These calculated values have been blurred a little, so none is exact.

System: Ca on Y's site next to N on O's site in cubic Y2O3 (Ia-3); functional: approximate r²SCAN; metastable transition level above valence band (0/-1): about 1.02 eV.
Method: approximate HSE06; property: binding energy (positive if they attract) (between neutral defects); structure: a complex of N incorporated on the C sublattice and a missing Si atom in 4H-carborundum (remark: N_C–v_Si can rearrange into a lower defect; v_Si can rearrange into a lower defect); value: 3.6 eV.
When a complex of N incorporated on the O sublattice and Ti incorporated on the In sublattice in bixbyite diindium trioxide (Ia$\bar{3}$) is treated with approximate PBE0, the transition level above valence band (+2/0) is 1.94 eV.
System: In_Ge at the GaAs/Ge(001) heterointerface (1.55×10¹⁴ per cm²); functional: approximate r²SCAN; segregation energy (from the interior of Ge): about -0.71 eV.
For a complex of F incorporated on the S sublattice and an interstitial H atom in 2H-moly disulfide (P6$_{3}$/mmc), we find the approximate HSE06 metastable transition level below conduction band (+2/+1) to be 0.98 eV.
Result for Hf on In's site next to Mo on In's site in bixbyite In2O3 (Ia-3), approximate HSE06 level, binding energy (positive if they attract) (between neutral defects): about 0.0 eV.
Going by approximate r²SCAN, the solute-vacancy binding energy (positive if they attract) for Sn migration by the vacancy mechanism in Ru (P63/mmc, hcp, on Ru's site, paired with a vacancy of Ru) should be 0.6 eV.
For reference, the approximate r2SCAN (VASP, unrelaxed, k points: 4, spin orbit: False) segregation energy from the bulk for Sn-doped a-Hf$_{0.50}$Si$_{0.50}$/Si contact sample 3 (dopant on Si site 2, layer 1, coordination: 3 Hf + 3 Si) is about 0.25 eV.
As for Ir in Au at 700 K, the free energy of segregation to grain boundaries with approximate r²SCAN comes out at -0.17 eV.
According to approximate r2SCAN+rVV10 with HSE06 band edges, the valence offset (film less substrate) for the P$\bar{4}$m2 AlInAs$_{2}$ (100) [zincblende (110)]/P4$_{2}$/mnm FeGa$_{3}$ (001) interface equals about -0.35 eV.
Our approximate r2SCAN+rVV10 with HSE06 band edges estimate of the conduction offset (film less substrate) for the F$\bar{4}$3m YNiSb (110)/Fddd RuAl$_{2}$ (111) interface is about -1.10 eV.
Using approximate r²SCAN, we find that the migration barrier (in all three dimensions) for diffusion of the $\mathrm{Al_{Ga}}$-$\mathrm{v_{Ga}}$ complex in gallium(III) antimonide (triply negative) is about 1.80 eV.
Result for Hf migration by the vacancy mechanism in Y2O3 (Ia-3, bixbyite, on Y's site, paired with a vacancy of Y, charge -2), approximate r²SCAN level, top of the highest hop in which the guest moves: about 3.65 eV.
With exchange and correlation described by approximate HSE06, the binding energy (positive if they attract) (between neutral defects) for C on O's site next to interstitial Li in monoclinic HfO2 (P21/c) is about 3.40 eV.
The predicted hole barrier from the lower sheet into the upper for SnS on PbBi2Te4 (remark: this method failed a lab check: barrier for holes), using approximate r2SCAN+rVV10 with HSE06 band edges, is about -0.67 eV.
Using approximate HSE06, we find that the binding energy (positive if they attract) (between neutral defects) for a complex of a N substitutional and a S substitutional in germanium is 2.07 eV.
For vanadium (V, which isn't a vacancy) on Si's site next to interstitial C in 4H-SiC (P63mc), we find the approximate HSE06 transition level above valence band (+1/0) to be 1.16 eV.
